{"compound": "amorphous B10Co71P19 alloy", "method": "ML-r²SCAN", "remark": "a learned potential made the glass", "gravimetric density [g/cm³]": 7.85}
{"compound": "amorphous Ni61Ta4Y35 alloy", "method": "ML-r²SCAN", "remark": "a learned potential made the glass", "gravimetric density [g/cm³]": 7.15}
{"compound": "amorphous Zn53In41Ga6 oxide", "method": "ML-r²SCAN+rVV10", "remark": "a learned potential made the glass", "gravimetric density [g/cm³]": 6.20}
{"compound": "amorphous Al63B37 oxynitride with 14% N", "method": "ML-r²SCAN+rVV10", "remark": "a learned potential made the glass", "gravimetric density [g/cm³]": 2.75}
{"compound": "a-W0.78Ti0.13Si0.09O2.78", "method": "ML-r²SCAN+rVV10", "remark": "a learned potential made the glass", "gravimetric density [g/cm³]": 4.96}
{"compound": "amorphous 91.8SiO₂·3.1La₂O₃·5.2TiO₂", "method": "ML-r²SCAN+rVV10", "remark": "a learned potential made the glass", "gravimetric density [g/cm³]": 2.53}
{"compound": "a-In0.39Al0.29Hf0.17Sn0.15O1.66", "method": "ML-r²SCAN+rVV10", "remark": "a learned potential made the glass", "gravimetric density [g/cm³]": 6.46}
{"compound": "amorphous B14Fe71Mo6Si9 alloy", "method": "ML-r²SCAN", "remark": "a learned potential made the glass", "gravimetric density [g/cm³]": 7.34}
{"compound": "a-AlSiHfOxNy (Al:Si:Hf = 60:22:18, O:N = 49:51)", "method": "ML-r²SCAN+rVV10", "remark": "a learned potential made the glass", "gravimetric density [g/cm³]": 4.62}
{"compound": "amorphous Si19Ti50Zr31 alloy", "method": "ML-r²SCAN", "remark": "a learned potential made the glass", "gravimetric density [g/cm³]": 5.19}
{"compound": "a-Ge17Sb21Se45Te17", "method": "ML-r²SCAN+rVV10", "remark": "a learned potential made the glass", "gravimetric density [g/cm³]": 5.05}
{"compound": "a-Ag37As24Se39", "method": "ML-r²SCAN+rVV10", "remark": "a learned potential made the glass", "gravimetric density [g/cm³]": 6.43}
{"compound": "a-Hf0.66Nb0.16Y0.1Ti0.08O2.03", "method": "ML-r²SCAN+rVV10", "remark": "a learned potential made the glass", "gravimetric density [g/cm³]": 7.86}
{"compound": "amorphous Al58Co24Y18 oxynitride with 30% N", "method": "ML-r²SCAN+rVV10", "remark": "a learned potential made the glass", "gravimetric density [g/cm³]": 4.05}
{"compound": "a-Hf0.62Y0.24Si0.14O1.88", "method": "ML-r²SCAN+rVV10", "remark": "a learned potential made the glass", "gravimetric density [g/cm³]": 7.54}
{"compound": "amorphous Pb73Hf27 oxide", "method": "ML-r²SCAN+rVV10", "remark": "a learned potential made the glass", "gravimetric density [g/cm³]": 8.50}
{"compound": "amorphous 72.6TiO₂-12.7Bi₂O₃-10.2Ga₂O₃-4.5Ta₂O₅ (mol%)", "method": "ML-r²SCAN+rVV10", "remark": "a learned potential made the glass", "gravimetric density [g/cm³]": 5.65}
{"compound": "amorphous Hf14S4Se46Te36", "method": "ML-r²SCAN+rVV10", "remark": "a learned potential made the glass", "gravimetric density [g/cm³]": 5.62}
{"compound": "amorphous Co87Na13 alloy", "method": "ML-r²SCAN", "remark": "a learned potential made the glass", "gravimetric density [g/cm³]": 7.21}
{"compound": "amorphous Ni41Si18Ti41 alloy", "method": "ML-r²SCAN", "remark": "a learned potential made the glass", "gravimetric density [g/cm³]": 6.07}
{"compound": "a-Ti0.45Si0.45Ta0.1O2.05", "method": "ML-r²SCAN+rVV10", "remark": "a learned potential made the glass", "gravimetric density [g/cm³]": 3.41}
{"compound": "amorphous B17Co25Fe58 alloy", "method": "ML-r²SCAN", "remark": "a learned potential made the glass", "gravimetric density [g/cm³]": 7.69}
{"compound": "a-NbTiOxNy (Nb:Ti = 94:6, O:N = 63:37)", "method": "ML-r²SCAN+rVV10", "remark": "a learned potential made the glass", "gravimetric density [g/cm³]": 4.87}
{"compound": "a-Na0.52Si0.35Ta0.06B0.07O1.215", "method": "ML-r²SCAN+rVV10", "remark": "a learned potential made the glass", "gravimetric density [g/cm³]": 2.85}
{"compound": "a-Ag11Ga9Se80", "method": "ML-r²SCAN+rVV10", "remark": "a learned potential made the glass", "gravimetric density [g/cm³]": 4.98}
{"compound": "a-Ta0.7Bi0.3O2.2", "method": "ML-r²SCAN+rVV10", "remark": "a learned potential made the glass", "gravimetric density [g/cm³]": 8.05}
{"compound": "a-Ti0.66Ba0.27Nb0.07O1.765", "method": "ML-r²SCAN+rVV10", "remark": "a learned potential made the glass", "gravimetric density [g/cm³]": 4.46}
{"compound": "a-Ti0.84W0.16O2.16", "method": "ML-r²SCAN+rVV10", "remark": "a learned potential made the glass", "gravimetric density [g/cm³]": 4.50}
{"compound": "a-In10S19Se71", "method": "ML-r²SCAN+rVV10", "remark": "a learned potential made the glass", "gravimetric density [g/cm³]": 4.15}
{"compound": "a-P22Se50Te28", "method": "ML-r²SCAN+rVV10", "remark": "a learned potential made the glass", "gravimetric density [g/cm³]": 4.44}
{"compound": "a-Hf0.91Zr0.09O2", "method": "ML-r²SCAN+rVV10", "remark": "a learned potential made the glass", "gravimetric density [g/cm³]": 9.17}
{"compound": "amorphous Si86La14 oxide", "method": "ML-r²SCAN+rVV10", "remark": "a learned potential made the glass", "gravimetric density [g/cm³]": 2.87}